Properties predicted by machine learning for real and hypothetical materials.

crystal & space group & system & functional & remark & result \\
\hline
amorphous Sn$_{0.26}$Se$_{0.74}$ & - & - & ML-r2SCAN with HSE06's shift & a learned potential made the glass; this method failed a lab check & estimated Tauc gap 1.2 eV \\
Au$_3$In contact to In$_2$AsP (110) & - & - & ML-r²SCAN & - & interface energy 0.4 J/m² \\
two-layer HfTiTe$_4$ slab & - & - & ML-r2SCAN+rVV10 & this method failed a lab check & work of separation 0.34 J/m² \\
Dy2CuB8O16 & Cc & - & ML-r²SCAN & - & hole mass 21 m_e \\
RuAs$_4$ & P-1 & calculated at 300 K & ML-r²SCAN & - & isotopically pure lattice thermal conductivity 18 W/(m K) \\
RuRe gate on amorphous SiO$_2$ & - & - & ML-r²SCAN & a learned potential made the glass; this method failed a lab check & effective work function 4.3 eV \\
Mg$_9$Br$_2$O$_8$F$_{16}$ & R-3 & - & ML-r²SCAN & - & electronic permittivity by r2SCAN 2.3 \\
largely disordered AlTa on amorphous HfO2 & - & - & ML-r²SCAN & a learned potential made the glass & unrelaxed work of separation 2.8 J/m² \\
BaPtO3 & Pnma & - & ML-r2SCAN+rVV10, without spin-orbit coupling, over all directions & - & mean electron mass 3 electron masses \\
crystalline Mo$_3$Zr gate on amorphous Al$_2$O$_3$, with 4.5 interfacial O atoms per nm² & - & - & ML-r²SCAN & a learned potential made the glass & unrelaxed work of separation 2.4 J/m² \\
HoNiIn$_2$ & I4/mcm & - & ML-r²SCAN & 4f levels left out & estimated band gap 0.0 eV \\
Pr2Co5B2 & Cmcm & (111) surface & ML-r²SCAN & - & surface energy 1.7 J/m² \\
Ba$_4$SiSb$_4$ & P-43n & - & ML-r2SCAN+rVV10 & - & mean lattice thermal conductivity with one isotope of each element at 300 K by the Boltzmann equation in r2SCAN 1.3 W/(m K) \\
HfY$_3$N$_4$ & Cmmm & - & ML-r²SCAN & without LO-TO splitting & top optical phonon 582 cm⁻¹ \\
amorphous Zn$_{0.4}$In$_{0.23}$Hf$_{0.19}$Sn$_{0.18}$O$_{1.485}$ & - & - & ML-r2SCAN with HSE06's shift & a learned potential made the glass; this method failed a lab check & estimated Tauc gap 2.8 eV \\
Sr0.5Ca0.5SnO3/SrHf0.25Sn0.75O3 on NdGaO3(001) & - & - & an ML model of a dielectric-dependent hybrid+SOC & this method failed a lab check & electron barrier from the first layer into the second 0.7 eV \\